Estimates from a network trained on simulations for possibly hypothetical materials (not simulated directly)

BiRhTi4Sn14O40 (space group P1, no. 1) / ML-hybrid DFT (HSE06) / predicted band gap Eg 2.0 eV
Rb2NaAl2Tl2SnF12 (space group Cm, no. 8) / ML-hybrid DFT (HSE06) / predicted band gap Eg 4.0 eV
TaNiAg (space group P-62m, no. 189) / ML-DFT (r2SCAN) / formation energy 0.0 eV/atom
rhombohedral CdCl2 (0001) grown on fluorite CaF2 (110) / ML-r2SCAN+rVV10 with HSE06 band edges / valence band step from CaF2 to CdCl2 -0.1 eV